Surrogate-model predictions for known or invented materials

[ML-r²SCAN+rVV10 shifted to the HSE06 gap] C16H12BrNO (space group P-1, triclinic): threshold energy for direct absorption of 10 per micrometer = 3.59 eV
[ML-r²SCAN shifted to the HSE06 gap] Mo6Li3P4S5Br9 (space group P1, triclinic): threshold energy for direct absorption of 10 per micrometer = 2.70 eV
[ML-r²SCAN+U shifted to the HSE06 gap] MnAlBi2F8 (space group C2/m, monoclinic): threshold energy for direct absorption of 10 per micrometer = 3.16 eV
[ML-r²SCAN shifted to the HSE06 gap] TcKCsF6 (space group P-31c, trigonal): threshold energy for direct absorption of 10 per micrometer = 7.89 eV
[ML-r²SCAN shifted to the HSE06 gap] Bi4Cu3Se3Br3 (space group Pnma, orthorhombic): threshold energy for direct absorption of 10 per micrometer = 2.08 eV
[ML-r²SCAN+U+rVV10 shifted to the HSE06 gap] nickel silicate hydroxide (space group P31m, trigonal): threshold energy for direct absorption of 10 per micrometer = 6.89 eV
[ML-r²SCAN+rVV10 shifted to the HSE06 gap] PbCd2Cs2Se3S (space group C2/m, monoclinic): threshold energy for direct absorption of 10 per micrometer = 3.26 eV
[ML-r²SCAN shifted to the HSE06 gap] BaAs2O6 (space group P4/m): threshold energy for direct absorption of 10 per micrometer = 6.12 eV
[ML-r²SCAN shifted to the HSE06 gap] LuAg3F12 (space group R-3c): threshold energy for direct absorption of 10 per micrometer = 3.59 eV
[ML-r²SCAN shifted to the HSE06 gap] MnCaOS (space group Cmc21, orthorhombic): threshold energy for direct absorption of 10 per micrometer = 4.10 eV
[ML-r²SCAN+rVV10 shifted to the HSE06 gap] CrSbOCl9 (space group P21/c, monoclinic): threshold energy for direct absorption of 10 per micrometer = 2.89 eV
[ML-r²SCAN shifted to the HSE06 gap + spin-orbit coupling] tetracesium lead hexabromide (space group R-3c, rhombohedral): threshold energy for direct absorption of 10 per micrometer = 4.06 eV
[ML-r²SCAN+rVV10 shifted to the HSE06 gap] ScMgRbBr6 (space group P-31c, trigonal): threshold energy for direct absorption of 10 per micrometer = 4.81 eV
[ML-r²SCAN+U shifted to the HSE06 gap] Co2Mn5SiO12 (space group R3m, rhombohedral): threshold energy for direct absorption of 10 per micrometer = 2.74 eV
[ML-r²SCAN shifted to the HSE06 gap] CrNdB4 (space group Pbam, orthorhombic): threshold energy for direct absorption of 10 per micrometer = 1.01 eV
[ML-r²SCAN shifted to the HSE06 gap] Ag3(NO3)2(SCN) (space group P-1): threshold energy for direct absorption of 10 per micrometer = 4.13 eV
[ML-r²SCAN shifted to the HSE06 gap] NbCuF7 (space group Imma, orthorhombic): threshold energy for direct absorption of 10 per micrometer = 6.58 eV
[ML-r²SCAN+rVV10 shifted to the HSE06 gap] germanium disulfide (space group Pa-3, cubic): threshold energy for direct absorption of 10 per micrometer = 2.51 eV
[ML-r²SCAN shifted to the HSE06 gap] ordered Ba1.5Sr1.5HfTh2N6 (space group I4/m, tetragonal): threshold energy for direct absorption of 10 per micrometer = 2.84 eV
[ML-r²SCAN shifted to the HSE06 gap] Ag2EuBaTe2F2 (space group P4mm, tetragonal): threshold energy for direct absorption of 10 per micrometer = 3.42 eV
[ML-r²SCAN shifted to the HSE06 gap] RhNaOS (space group R3m, rhombohedral): threshold energy for direct absorption of 10 per micrometer = 3.00 eV
[ML-r²SCAN+U shifted to the HSE06 gap] Sc2NiGeO6 (space group R3, rhombohedral): threshold energy for direct absorption of 10 per micrometer = 5.63 eV
[ML-r²SCAN+rVV10 shifted to the HSE06 gap] Sr3S2Se (space group P-3m1, trigonal): threshold energy for direct absorption of 10 per micrometer = 4.00 eV
[ML-r²SCAN+rVV10 shifted to the HSE06 gap] C15H18ClF2NSe (space group C2, monoclinic): threshold energy for direct absorption of 10 per micrometer = 4.58 eV
[ML-r²SCAN+U shifted to the HSE06 gap] HfMnSr2O6 (space group C2/m, monoclinic): threshold energy for direct absorption of 10 per micrometer = 4.15 eV
[ML-r²SCAN+rVV10 shifted to the HSE06 gap] MoSe3SBr (space group P-1, triclinic): threshold energy for direct absorption of 10 per micrometer = 2.59 eV
[ML-r²SCAN shifted to the HSE06 gap + spin-orbit coupling] Rb5CsI6 (space group C2/m): threshold energy for direct absorption of 10 per micrometer = 5.48 eV
[ML-r²SCAN shifted to the HSE06 gap + spin-orbit coupling] GaBi2AgSe5 (space group P42nm, tetragonal): threshold energy for direct absorption of 10 per micrometer = 1.60 eV
[ML-r²SCAN+rVV10 shifted to the HSE06 gap] AlKTe2 (space group I-42d, tetragonal): threshold energy for direct absorption of 10 per micrometer = 3.65 eV
[ML-r²SCAN shifted to the HSE06 gap] NaScS2O8 (space group P-3m1, trigonal): threshold energy for direct absorption of 10 per micrometer = 6.56 eV
[ML-r²SCAN+rVV10 shifted to the HSE06 gap] Mn12H13NNiS (space group P21, monoclinic): threshold energy for direct absorption of 10 per micrometer = 2.40 eV
[ML-r²SCAN shifted to the HSE06 gap] RuAs3O9 (space group C2/c): threshold energy for direct absorption of 10 per micrometer = 3.56 eV